ML estimates for known or invented materials (not first-principles results).

monoclinic Mg2Rb2S3 (C2/m, No. 12) was studied in ML-r2SCAN+rVV10, where its hole eff. mass equals 1.95 mₑ. orthorhombic Al3LiNa2PSb3 (Ibam, No. 72) was studied in ML-r2SCAN+rVV10, where its hole eff. mass equals 0.50 mₑ. cubic Cs4I6Mg (Im-3m, No. 229) was studied in ML-r2SCAN+rVV10, where its hole eff. mass equals 2.26 mₑ. Within ML-r2SCAN+rVV10, Sn(SeO3)2 (P-3) is found to have a hole eff. mass of 3.6 mₑ.